About these data: all values are estimated by a machine-learned model of the named method and are neither calculated nor measured. Some random noise has been added.

Here the defect-defect binding energy for Be at a site normally held by Zn with a vacant Zn site as its nearest neighbour in ZnS (remark: all defects neutral) is given by surrogate HSE06 as 0.8 eV.
We consider the nearest-neighbour configuration of one Ta atom in place of a host La atom and one W atom in place of a host La atom in hexagonal La2O3, for which the surrogate HSE06 binding energy (separated minus paired, all defects neutral) is -0.70 eV.
For the binding energy (separated minus paired, all defects neutral) of monolayer MoSe2 with a single Mo adatom sitting right next to Sb substituting for Se, surrogate HSE06 yields 1.08 eV.
Within the surrogate HSE06 approximation, the pair binding energy (neutral charge states, negative if unbound) for monolayer MoSe2 with H occupying one Se site sitting right next to As occupying one Se site takes the value 0.7 eV.
Entry for the 1NN complex of the Hf_i defect with an extra Ni atom between lattice sites in MgO (Fm-3m) (remark: all defects neutral): surrogate HSE06 pair binding energy = 2.32 eV.
What does surrogate HSE06 give for the complex binding energy (sum of the two neutral formation energies minus that of the neutral pair) of Mo at an interstitial site and P occupying one O site side by side in HfO2 (P21/c)? 3.7 eV.
The table lists the surrogate HSE06 neutral-pair binding energy for In0.5Ga0.5As, with In and Ga in alternate (001) planes (the real alloy is mostly random) with Br on the As sublattice sitting right next to an interstitial Ta atom as about 0.09 eV.
In the surrogate HSE06 description of Ti on the Si sublattice adjacent to Ga substituting for Si in 4H-SiC, the defect-pair binding energy (all species neutral, positive for attraction) is 0.33 eV.
For the V_O defect in bixbyite In2O3 after capturing interstitial S, the binding energy (cost of moving the two defects far apart, all species neutral) expected from surrogate HSE06 is 4.7 eV.
The surrogate HSE06 prediction for the neutral-pair binding energy of Ge substituting for Te next to the Ti_Te substitutional defect in monolayer MoTe2 is about 1.30 eV.
For one Br atom in place of a host F atom and a single Sc atom replacing Ca side by side in fluorite CaF2, the surrogate HSE06 neutral-pair binding energy is 0.0 eV.
The binding energy (drop in energy from two distant neutral defects to one neutral pair) for the nearest-neighbour configuration of the Cr interstitial and La at a site normally held by Sn in litharge-type SnO, according to surrogate HSE06, is about -0.7 eV.
